LaTe in contact with InGaP₂(001) | ML-r²SCAN | specific interfacial energy 0.0 J/m^2
amorphous S₆₃Sb₁₀Si₂₇ | ML-HSE (remark: a learned potential made the glass) | estimated bandgap energy with band tails omitted 3.2 eV
interface of In₀.₃₇₅Al₀.₆₂₅As with In₀.₈₁₂₅Ga₀.₁₈₇₅As, pseudomorphic on InAs(110) | ML-HSE06 + SOC (remark: this method failed a lab check) | VBO (In₀.₃₇₅Al₀.₆₂₅As relative to In₀.₈₁₂₅Ga₀.₁₈₇₅As) -0.2 eV
single-layer MoSSe (S side down)/MoSi₂(110) interface | ML-r2SCAN+rVV10 | ideal work of separation (unrelaxed) 1.0 J/m^2
monolayer MoSSe (Se side down) on MoSi2(110) | ML-r2SCAN+rVV10 with HSE06 band edges (remark: this method failed a lab check) | φ_Bn 0.7 eV
P4/nmm WO3(001) on R-3m BaSiF6(10-10) | ML-r2SCAN+rVV10 with HSE06 band edges | VBO (WO₃ relative to BaSiF₆) 1.5 eV
amorphous Hf₁₆W₈₄ | ML-r²SCAN (remark: a learned potential made the glass) | mass per unit volume 16.6 g/cm³
Pnma BaCl2(100) on I-42m Cu2ZnGeSe4(101) | ML-r2SCAN+rVV10 with HSE06 band edges | VBO (BaCl₂ relative to Cu₂ZnGeSe₄) -3.1 eV
TlGaO2 [R32] | ML-r²SCAN | electronic dielectric permittivity ε_el (r2SCAN meta-GGA) 5.0
CdS/In0.625Ga0.375As on GaAs(001) | ML-HSE06 + SOC (remark: this method failed a lab check) | CBO (In₀.₆₂₅Ga₀.₃₇₅As relative to CdS) 0.1 eV
LaRh3 on c-BN(001) | ML-r2SCAN with HSE06 band edges (remark: this method failed a lab check) | φ_Bn 4.0 eV
C₁₅H₁₃ICl₂N₂O₃ [P1̄] | ML-r2SCAN+rVV10 | estimated E_gap 2.8 eV
Na₂CaPdO₄ [I4̄2m] | ML-r²SCAN | low-frequency dielectric constant 11
CdZn₇O₈ [P3m1] | ML-r²SCAN | low-frequency dielectric constant 10
cubic Bi₄Si₃O₁₂(100) with a fcc Rh(100) overlayer | ML-r2SCAN+rVV10 (remark: this method failed a lab check) | ideal work of separation 1.3 J/m^2
amorphous Ca0.7Ga0.3O1.15 on InP | ML-r2SCAN with hybrid band edges (remark: a learned potential made the glass; this method failed a lab check) | CBO (Ca₀.₇Ga₀.₃O₁.₁₅ relative to InP) 1.8 eV
Pt₅Ga₃ in contact with O-terminated diamond(110) | ML-r2SCAN with HSE06 band edges (remark: this method failed a lab check) | φ_Bn 3.3 eV
single-layer MoSe₂/Y(0001) interface | ML-r2SCAN+rVV10 with HSE06 band edges (remark: this method failed a lab check) | φ_Bn 0.7 eV
Yb in contact with 4H-SiC(0001̄) | ML-r²SCAN | specific interfacial energy 1.1 J/m^2
Ca5In12CuNi2 [Fmmm] | ML-r²SCAN | plasma frequency 3.7 eV
La₃V₂Si₃(112̄2) slab [P6₃/mcm] | ML-r²SCAN | work function 3.0 eV
Cd₂ZrTiO₆ [P4mm], neutral zirconium-site vacancy (V(Zr)), Zr-rich limit | ML-r²SCAN | formation energy 15.1 eV
SrCa₂TeSe₂(011̄3) slab [P3̄m1] | ML-r2SCAN+rVV10 | surface energy γ 0.7 J/m^2
interface of PbHf₀.₂₅Sn₀.₇₅O₃ with BaZrO₃, pseudomorphic on Sr₀.₅Pb₀.₅Hf₀.₇₅Ti₀.₂₅O₃(001) | an ML model of a dielectric-dependent hybrid + SOC (remark: this method failed a lab check) | VBO (PbHf₀.₂₅Sn₀.₇₅O₃ relative to BaZrO₃) 0.9 eV
Zr₃Au(210) slab [Fm3̄m] | ML-r²SCAN | surface energy γ 1.8 J/m^2
BL NbTe₂ | ML-r2SCAN+rVV10 (remark: this method failed a lab check) | W_sep 0.45 J/m^2
Ba2Zn3Se5 [Pca21] | ML-r²SCAN | modulus of elasticity in shear 21 GPa
amorphous Ga17Ge8S75 | ML-r2SCAN+rVV10 (remark: a learned potential made the glass) | mass per unit volume 2.7 g/cm³
P42/nmc ZrO2(100) on F-43m ZnS(110) | ML-r2SCAN+rVV10 with HSE06 band edges | VBO (ZrO₂ relative to ZnS) -2.2 eV
AuSbS₂ [P31m] | ML-r²SCAN | formation energy per atom -0.1 eV per atom
Re₅GeB₂(001) slab [I4/mcm] | ML-BEEF-vdW, on RPBE's structures | adsorption energy ΔE_H calculated with the BEEF-vdW functional -0.5 eV
amorphous La₀.₆₂Y₀.₂₁Al₀.₁₇O₁.₅ | ML-r2SCAN+rVV10 (remark: a learned potential made the glass) | Young modulus 88 GPa